interface of In₀.₁₈₇₅Al₀.₈₁₂₅As₀.₅₆₂₅P₀.₄₃₇₅ with AlAs on a (001) GaAs₀.₃₇₅P₀.₆₂₅ substrate by ML-HSE06+SOC → estimated E_g(In₀.₁₈₇₅Al₀.₈₁₂₅As₀.₅₆₂₅P₀.₄₃₇₅) 1.81 eV
interface of Al₀.₃₁₂₅Ga₀.₆₈₇₅As with In₀.₅₆₂₅Al₀.₄₃₇₅As₀.₀₆₂₅P₀.₉₃₇₅ on a (110) In₀.₅₃₅Al₀.₄₆₅As substrate by ML-HSE06+SOC → estimated E_g(Al₀.₃₁₂₅Ga₀.₆₈₇₅As) 0.85 eV
Mg0.0625Zn0.9375O/Mg0.25Cd0.125Zn0.625O on GaN(0001) by ML-HSE06+SOC → estimated E_g(Mg₀.₀₆₂₅Zn₀.₉₃₇₅O) 2.60 eV
interface of GaAs₀.₈₁₂₅Sb₀.₁₈₇₅ with In₀.₅₆₂₅Al₀.₃₁₂₅Ga₀.₁₂₅As on a (001) GaAs substrate by ML-HSE06+SOC → estimated E_g(GaAs₀.₈₁₂₅Sb₀.₁₈₇₅) 1.00 eV
interface of GaSb with Al₀.₆₈₇₅Ga₀.₃₁₂₅As₀.₂₅Sb₀.₇₅ on a (001) InP substrate by ML-HSE06+SOC → estimated E_g(GaSb) 0.66 eV
interface of In₀.₃₇₅Ga₀.₆₂₅P with In₀.₂₅Al₀.₇₅P on a (001) GaAs substrate by ML-HSE06+SOC → estimated E_g(In₀.₃₇₅Ga₀.₆₂₅P) 1.96 eV
interface of In₀.₁₈₇₅Ga₀.₈₁₂₅As with InP on a (001) AlP substrate by ML-HSE06+SOC → estimated E_g(In₀.₁₈₇₅Ga₀.₈₁₂₅As) 1.09 eV
interface of Al₀.₆₈₇₅Ga₀.₃₁₂₅As with Al₀.₇₅Ga₀.₂₅As₀.₈₇₅P₀.₁₂₅ on a (001) Al₀.₂₅Ga₀.₇₅As substrate by ML-HSE06+SOC → estimated E_g(Al₀.₆₈₇₅Ga₀.₃₁₂₅As) 1.96 eV
interface of In₀.₇₅Al₀.₂₅As₀.₇₅Sb₀.₂₅ with Al₀.₈₇₅Ga₀.₁₂₅Sb on a (001) GaSb substrate by ML-HSE06+SOC → estimated E_g(In₀.₇₅Al₀.₂₅As₀.₇₅Sb₀.₂₅) 0.500 eV
interface of AlAs₀.₈₇₅Sb₀.₁₂₅ with Si₀.₂₈₁₂₅Ge₀.₇₁₈₇₅ on a (001) Si substrate by ML-HSE06+SOC → estimated E_g(AlAs₀.₈₇₅Sb₀.₁₂₅) 1.14 eV
interface of In₀.₂₅Ga₀.₇₅As₀.₉₃₇₅P₀.₀₆₂₅ with GaAs₀.₃₇₅P₀.₆₂₅ on a (001) GaAs₀.₃₇₅P₀.₆₂₅ substrate by ML-HSE06+SOC → estimated E_g(In₀.₂₅Ga₀.₇₅As₀.₉₃₇₅P₀.₀₆₂₅) 1.10 eV
InAs/InAs0.0625P0.9375 on InAs0.5625Sb0.4375(001) by ML-HSE06+SOC → estimated E_g(InAs) 0.151 eV
interface of InP with In₀.₃₁₂₅Al₀.₆₂₅Ga₀.₀₆₂₅N on a (0001) Al₀.₆₂₅Ga₀.₃₇₅N substrate by ML-HSE06+SOC → estimated E_g(InP) 1.43 eV
AlSb/GaAs0.5Sb0.5 on GaAs(001) by ML-HSE06+SOC → estimated E_g(AlSb) 0.65 eV
interface of CdTe with Hg₀.₁₂₅Cd₀.₈₇₅Te on a (001) CdTe substrate by ML-HSE06+SOC → estimated E_g(CdTe) 1.26 eV
interface of Si₀.₀₆₂₅Ge₀.₉₃₇₅ with Zn₀.₈₁₂₅Mg₀.₁₈₇₅S₀.₂₅Se₀.₇₅ on a (110) Si substrate by ML-HSE06+SOC → estimated E_g(Si₀.₀₆₂₅Ge₀.₉₃₇₅) 0.409 eV
InAs/InAs0.375P0.625 on GaAs(001) by ML-HSE06+SOC → estimated E_g(InAs) 0.343 eV
AlAs0.5625Sb0.4375/MgS0.375Se0.3125Te0.3125 on In0.0625Ga0.9375As(001) by ML-HSE06+SOC → estimated E_g(AlAs₀.₅₆₂₅Sb₀.₄₃₇₅) 1.31 eV
interface of Al₀.₀₆₂₅Ga₀.₉₃₇₅As₀.₄₃₇₅Sb₀.₅₆₂₅ with In₀.₄₃₇₅Ga₀.₅₆₂₅P on a (001) InAs substrate by ML-HSE06+SOC → estimated E_g(Al₀.₀₆₂₅Ga₀.₉₃₇₅As₀.₄₃₇₅Sb₀.₅₆₂₅) 0.412 eV
interface of InP with In₀.₅₆₂₅Ga₀.₄₃₇₅As on a (001) InAs₀.₁₈₇₅P₀.₈₁₂₅ substrate by ML-HSE06+SOC → estimated E_g(InP) 1.33 eV
interface of In₀.₉₃₇₅Ga₀.₀₆₂₅As with InP on a (001) GaSb substrate by ML-HSE06+SOC → estimated E_g(In₀.₉₃₇₅Ga₀.₀₆₂₅As) 0.240 eV
interface of In₀.₇₅Al₀.₂₅As₀.₈₁₂₅P₀.₁₈₇₅ with In₀.₂₅Al₀.₇₅As₀.₅₆₂₅Sb₀.₄₃₇₅ on a (001) In₀.₃₇₅Al₀.₆₂₅As substrate by ML-HSE06+SOC → estimated E_g(In₀.₇₅Al₀.₂₅As₀.₈₁₂₅P₀.₁₈₇₅) 1.07 eV
interface of Si₀.₉₆₈₇₅Ge₀.₀₃₁₂₅ with ZnSe on a (001) Si₀.₆₈₇₅Ge₀.₃₁₂₅ substrate by ML-HSE06+SOC → estimated E_g(Si₀.₉₆₈₇₅Ge₀.₀₃₁₂₅) 1.02 eV
interface of In₀.₂₅Ga₀.₇₅N with Al₀.₉₃₇₅Ga₀.₀₆₂₅N on a (0001) GaN substrate by ML-HSE06+SOC → estimated E_g(In₀.₂₅Ga₀.₇₅N) 2.26 eV